Surrogate-model predictions

formula, symmetry, case, theory, result
rock-salt MgO, -, titanium–iron defect pair (Ti(Mg)–Fe(i)), surrogate HSE06, pair binding energy for neutral pair from neutral constituents (positive means attraction) 0.57 eV
2H-WSe2, -, calcium–sulfur defect pair (Ca(W)–S(Se)), surrogate HSE06, pair binding energy for Ca(W)[0] + S(Se)[0] → (Ca(W)-S(Se))[0] (positive means attraction) 0.55 eV
diamond cubic Si, Fd-3m, interstitial Cu next to interstitial Li, ML-HSE06, pair binding energy for neutral pair from neutral constituents (positive means attraction) 0.41 eV
diamond (C), -, silver–silicon defect pair (Ag(C)–Si(C)), ML-predicted HSE06, pair binding energy for Ag(C)[0] + Si(C)[0] → (Ag(C)-Si(C))[0] (positive means attraction) 1.19 eV
α-quartz SiO2, P3221, interstitial Cr next to interstitial Li, ML-estimated HSE06, pair binding energy for Cr(i)[+] + Li(i)[+] → (Cr(i)-Li(i))[2+] (positive means attraction) -0.99 eV
cubic AlAs, -, titanium–titanium defect pair (Ti(Al)–Ti(Al)), ML-HSE06, pair binding energy for Ti(Al)[-] + Ti(Al)[0] → (Ti(Al)-Ti(Al))[-] (positive means attraction) 0.23 eV
monoclinic HfZrO4, Pc, "aluminum–tungsten defect pair (Al(Hf)–W(Hf)), chemically ordered alloy", estimated HSE06, pair binding energy for Al(Hf)[-] + W(Hf)[4-] → (Al(Hf)-W(Hf))[5-] (positive means attraction) -0.2 eV
4H-SiC, P63mc, magnesium–selenium defect pair (Mg(Si)–Se(Si)), ML-HSE06, pair binding energy for neutral pair from neutral constituents (positive means attraction) 4.31 eV
tetragonal SrTiO3, I4/mcm, interstitial Cl next to interstitial Li, ML-estimated HSE06, pair binding energy for neutral pair from neutral constituents (positive means attraction) 0.96 eV
hexagonal GeO2, -, tellurium–carbon defect pair (Te(O)–C(i)), ML-estimated HSE06, pair binding energy for Te(O)[0] + C(i)[0] → (Te(O)-C(i))[0] (positive means attraction) 1.14 eV
monoclinic HfO2, P21/c, tantalum–tungsten defect pair (Ta(Hf)–W(Hf)), estimated HSE06, pair binding energy for Ta(Hf)[-] + W(Hf)[-] → (Ta(Hf)-W(Hf))[2-] (positive means attraction) 0.01 eV
wurtzite GaN, P63mc, fluorine–sodium defect pair (F(N)–Na(Ga)), estimated HSE06, pair binding energy for F(N)[2+] + Na(Ga)[2-] → (F(N)-Na(Ga))[0] (positive means attraction) 2.99 eV